Compound	Method	Interface energy per unit area [J/m2]
Si (100) contacted by ScIn3, with segregated Al	ML-DFT-r2SCAN	0.69